Estimates for ideal, clean interfaces

| formula | functional | work of interfacial separation [J/m2] |
|---|---|---|
| MAX-phase Ti2GaN(0001) on TiAl3-type NbGa3(112) | ML-estimated r2SCAN+rVV10 | 4.02 |